Estimates for ideal, clean interfaces

tetragonal FePt(101) on a cubic BaO(100) substrate | ML-estimated r²SCAN+rVV10 (remark: this method failed a lab check: work of separation) | W_sep 0.71 J/m2
hexagonal Ni3N(11-21) on a hexagonal MoTe2(0001) substrate | ML-estimated r²SCAN+rVV10 (remark: this method failed a lab check: work of separation) | W_sep 1.17 J/m2
C15 YRh2(110) on an α-CdP2(100) substrate | ML-estimated r²SCAN+rVV10 (remark: this method failed a lab check: work of separation) | W_sep 2.53 J/m2
Ir(001) on NaTaO3(001) (orthorhombic perovskite structure) | ML-estimated r²SCAN+rVV10 (remark: this method failed a lab check: a work of adhesion's change between two substrates) | W_sep 1.44 J/m2
orthorhombic PtGe2(010) on an orthorhombic Sb2Se3(101) substrate | ML-estimated r²SCAN+rVV10 (remark: this method failed a lab check: work of separation) | W_sep 0.7 J/m2
γ′-Cu3Al(001) on an orthorhombic Ca3VN3(100) substrate | ML-estimated r²SCAN+rVV10 (remark: this method failed a lab check: work of separation) | W_sep 1.16 J/m2
Pm-3m TbZn(110) on Pm-3m YbHg(100) | ML-estimated r²SCAN+rVV10 | W_sep 2.06 J/m2
Os(0001) on MoC(10−11) (tungsten carbide structure) | ML-estimated r²SCAN+rVV10 (remark: this method has passed no lab check, and failed one on pairs that react) | W_sep 4.8 J/m2